# ML estimates for known or invented materials (not calculations)

Within ML-r2SCAN+rVV10, monolayer TiS3 on Pb(111) is found to have a Wad (unrelaxed) of 0.50 J/m². Within ML-r2SCAN, a (221̄) slab of Ta₁₆Sc₁₅LaO₆₄ [C2] (from the bulk band edges) is found to have a VBM depth below vacuum of 7.45 eV. Pm-3n Nb3Sn(111) on P4/nmm BaHCl(001) was studied in ML-r2SCAN+rVV10 with HSE06 band edges (remark: this method failed a lab check), where its n-type SBH equals 1.14 eV. Within an ML model of a dielectric-dependent hybrid + SOC, a SrTiO₃/Ba₀.₅Ca₀.₅SnO₃ heterostructure (substrate: SrZr₀.₂₅Ti₀.₇₅O₃(001)) (remark: this method failed a lab check) is found to have a CBM of Ba₀.₅Ca₀.₅SnO₃ relative to SrTiO₃ of -0.12 eV. Within ML-r2SCAN, double perovskite CaBa₂TeO₆ is found to have an estimated band gap of 4.27 eV. Within ML-r2SCAN, a neutral La vacancy defect (Vac_La) in La₄Ge₂O₇Se₃ [I4₁/amd] (La-rich growth conditions) is found to have a formation enthalpy of 9.45 eV. Within ML-r2SCAN+rVV10 with HSE06 band edges, I4̄2m Ag₂BaGeS₄(110) contacted by P6₃/mmc Nb₂GaC(0001) (remark: this method failed a lab check) is found to have an n-type SBH of 0.60 eV. amorphous As32Ge33Ga24Se11 was studied in ML-r2SCAN+rVV10 (remark: a learned potential made the glass), where its Young's modulus equals 62 GPa.